ML estimates for real and hypothetical materials (not simulated directly)

When the (113) Cr$_{8}$Ge$_{3}$ surface (C2/m) is calculated with ML-r2SCAN meta-GGA, the r²SCAN adsorption energy of F is -1.58 eV.
We ran ML-r2SCAN meta-GGA on the (130) LiN$_{4}$Ti$_{4}$ surface (I4/m) and found that its surface energy is 1.49 J m-2.
When the (010) MgSe$_{3}$Zn$_{2}$ surface (Cc) is calculated with an ML model of the study of adsorption in HSE06+D4 (starting from r2SCAN+rVV10's structures), the S* adsorption energy ΔE$_{ads}$ (hybrid DFT, HSE06+D4) is 0.58 eV.
We ran ML-r2SCAN meta-GGA on Fe$_{82}$Na$_{14}$Co$_{4}$ metallic glass (at.%) (remark: a learned potential made the glass) and found that its density (d) is 6.26 g cm⁻³.
When Bi$_{7}$NaO$_{24}$PbSi$_{6}$ (P3) is calculated with ML-r2SCAN meta-GGA, the effective mass of holes is 3.2 m₀.
We ran ML-r2SCAN and HSE06 on Bi$_{6}$IrO$_{12}$ (Cm) and found that its ε$_{s}$ is 41.6.
When Ca$_{5}$Cd$_{3}$Sr (P-43n) is calculated with ML-r2SCAN meta-GGA, the enthalpy of formation is -0.23 eV per atom.
We ran ML-RPBE on the (001) Ge$_{2}$Mg$_{2}$Pt surface (C2/m) and found that its RPBE ΔE$_{ads}$(*H) is 0.00 eV.